Estimated by a model fitted to DFT

| formula | symmetry | system | theory | remark | result |
|---|---|---|---|---|---|
| 2H-tungsten(IV) sulfide | P6_3/mmc | complex formed by a substitutional P impurity at the S site and a substitutional Ta impurity at the W site | surrogate HSE06 | shallow levels aren't counted | (-1/-2) charge transition level below the CBM 0.65 eV |
| wurtzite AlN | P63mc | interstitial H next to interstitial Li | estimated HSE06 | shallow levels aren't counted | (+2/0) charge transition level below the CBM 3.01 eV |
| polar orthorhombic hafnium(IV) oxide | Pca2_1 | complex formed by a substitutional W impurity at the Hf site and an interstitial Cr atom | ML-estimated HSE06 | shallow levels aren't counted | (-2/-3) charge transition level below the CBM 1 eV |
| alpha-Al2O3 | R-3c | Fe on Al's site next to Na on Al's site | surrogate HSE06 | shallow levels aren't counted | (+3/+2) charge transition level below the CBM 8.08 eV |
| c-diindium trioxide | - | complex formed by a substitutional P impurity at the O site and a substitutional W impurity at the In site | ML-predicted HSE06 | shallow levels aren't counted | (+6/+4) charge transition level below the CBM 1.83 eV |
| alpha-quartz SiO2 | P3221 | Na on Si's site next to interstitial Cu | estimated HSE06 | shallow levels aren't counted | (0/-1) charge transition level below the CBM 5.05 eV |
| ceria (ceric oxide) | Fm-3m | complex formed by a substitutional W impurity at the Ce site and a substitutional Y impurity at the Ce site | ML-predicted HSE06 | shallow levels aren't counted | (+1/0) charge transition level below the CBM 0.64 eV |
| beta-Ga2O3 | C2/m | Si on Ga's site next to Sr on Ga's site | ML-HSE06 | shallow levels aren't counted | (+1/0) charge transition level below the CBM 3.5 eV |
| ordered Hf0.5Zr0.5O2 | Pc | complex formed by a substitutional P impurity at the Zr site and a substitutional Zn impurity at the Zr site, an ordered alloy | ML-predicted HSE06 | shallow levels aren't counted | (0/-1) charge transition level below the CBM 4.41 eV |
| α-quartz germanium(IV) oxide | - | complex formed by a substitutional Te impurity at the O site and an interstitial Mn atom | ML-predicted HSE06 | shallow levels aren't counted | (0/-1) charge transition level below the CBM 0.39 eV |
| zircon-type hafnium(IV) silicate | - | complex formed by a Si antisite on the Hf site and a substitutional W impurity at the Hf site | ML-estimated HSE06 | shallow levels aren't counted | (+1/0) charge transition level below the CBM 3.49 eV |
| 4H-carborundum | P6_3mc | complex formed by a substitutional B impurity at the C site and an interstitial Co atom | surrogate HSE06 | shallow levels aren't counted | (+2/+1) charge transition level below the CBM 2.86 eV |